Surrogate-model predictions

crystal, symmetry, case, functional, result
α-quartz SiO2, -, pair made of an interstitial vanadium atom and a substitutional fluorine impurity at the oxygen site, ML-estimated HSE06, "binding energy E_b ((F_O–vanadium_i)^{2+} formed from F_O^{+} + vanadium_i^{+}, positive means attraction) -0.77 eV"
molybdenite (MoS2), P63/mmc, Al replacing a Mo atom paired with a Ti atom occupying a Mo site, ML-estimated HSE06, binding energy of the -3 complex -0.38 eV
diamond (C), -, Pt_C-N_i complex, surrogate HSE06, binding energy for all-neutral constituents 2.84 eV
3C-SiC, -, Bi on the C sublattice directly beside a single Si interstitial, ML-estimated HSE06, charge-conserving binding energy for Bi_C(+1) + Si_i(+2) → Bi_C–Si_i(+3) -0.84 eV